A fitted model's guesses for materials that may not exist (not calculations)

Y5MgGe6 (space group Immm)
functional: ML-r2SCAN
intraband plasma frequency: 3.15 eV

LaCuIn6 (space group P4/mmm)
functional: ML-r2SCAN
intraband plasma frequency: 4.06 eV

Ba3CoFe (space group P21/m)
functional: ML-r2SCAN
intraband plasma frequency: 1.39 eV

Ca3In2Sn4 (space group C2/m)
functional: ML-r2SCAN
intraband plasma frequency: 2.10 eV

Ca2Zn3 (space group Cmcm)
functional: ML-r2SCAN
intraband plasma frequency: 4.79 eV

Ba3Zn3In8 (space group Immm)
functional: ML-r2SCAN
intraband plasma frequency: 3.38 eV

Y3PdAg2 (space group P4/mmm)
functional: ML-r2SCAN
intraband plasma frequency: 5.02 eV

La18Cr3Te13P6O3 (space group P4/nmm)
functional: ML-r2SCAN+rVV10
intraband plasma frequency: 1.65 eV

Ba3CaSi2 (space group Ibam)
functional: ML-r2SCAN
intraband plasma frequency: 0.35 eV

La4Ni3Ga (space group Pmm2)
functional: ML-r2SCAN
intraband plasma frequency: 3.06 eV

Rh4Cu2B3 (space group Amm2)
functional: ML-r2SCAN
intraband plasma frequency: 4.55 eV

BaMgGa2 (space group Cmcm)
functional: ML-r2SCAN
intraband plasma frequency: 3.26 eV

TaHf12Zn3 (space group P4mm)
functional: ML-r2SCAN
intraband plasma frequency: 2.85 eV

NiIr2Pd (space group P4/mmm)
functional: ML-r2SCAN
intraband plasma frequency: 6.42 eV

Sc7Ta2B8Mo2O5 (space group P-3m1)
functional: ML-r2SCAN
intraband plasma frequency: 2.55 eV

CaRh2In (space group P4/mmm)
functional: ML-r2SCAN
intraband plasma frequency: 4.87 eV

SrNi2Cu3 (space group P6/mmm)
functional: ML-r2SCAN
intraband plasma frequency: 4.16 eV

Sr8Mg2Al5InCu4 (space group C2)
functional: ML-r2SCAN
intraband plasma frequency: 2.31 eV

Zr7C2 (space group R3m)
functional: ML-r2SCAN, from the Fermi surface
mean intraband plasma frequency: 1.70 eV

RhCuAl2 (space group P4/mmm)
functional: ML-r2SCAN
intraband plasma frequency: 6.16 eV

CuAu5Al (space group Cmcm)
functional: ML-r2SCAN
intraband plasma frequency: 6.34 eV

CrZrSe4 (space group P2/m)
functional: ML-r2SCAN+rVV10
intraband plasma frequency: 2.64 eV

Co8Ni13B6Sb2 (space group Fm-3m)
functional: ML-r2SCAN
intraband plasma frequency: 2.35 eV

CaHoTi6Si2 (space group Immm)
functional: ML-r2SCAN
intraband plasma frequency: 1.82 eV